Machine-learning estimates.

We ran ML-r2SCAN+U and HSE06 on Rb2Li3FeO4 in Pnnm and found that its static k value is 10.1. We ran ML-r²SCAN on BaSc2In2Si4N10 in P-4 (remark: without LO-TO splitting) and found that its highest optical phonon frequency at Γ is 973 cm⁻¹. When AlV3O9 in C2/c is calculated with ML-HSE, the estimated energy band gap is 3.86 eV. We ran ML-r²SCAN on MoPt3Al4 in R3 and found that its plasma energy is 2.74 eV. When the a-Ge0.7Al0.3O1.85/Si interface is calculated with ML-r2SCAN with hybrid band edges (remark: a learned potential made the glass; this method failed a lab check), the CBM of Ge0.7Al0.3O1.85 relative to Si is 0.69 eV. We ran ML-r2SCAN with hybrid band edges on the a-Ti0.9Ga0.1O1.95/4H-SiC interface (remark: a learned potential made the glass; this method failed a lab check) and found that its CBM of Ti0.9Ga0.1O1.95 relative to 4H-SiC is -0.34 eV. When the (001) surface of NaZn2GaO4 in I-42m is calculated with ML-r²SCAN, the valence band maximum below the vacuum level is 5.16 eV. When NaAc3Ag4O8 in P-3 is calculated with ML-r2SCANh, the static k value is 13.8. We ran ML-r2SCAN+rVV10 on the Ca(111)/lithium niobate-structured LiTaO3(10−10) interface (remark: this method failed a lab check) and found that its W_sep is 1.58 J/m^2. When YZnRhGa2 in I-4m2 is calculated with ML-r²SCAN, the K_0 is 109 GPa. We ran ML-HSE on Sr5Ta6O20 in P21 and found that its ion-clamped dielectric constant is 4.04. When RbAcNbTe2Br2 in P-1 is calculated with ML-r2SCAN+rVV10, the isotope-pure κ_ph at room temperature, averaged over directions (BTE, r2SCAN) is 0.79 W m⁻¹ K⁻¹.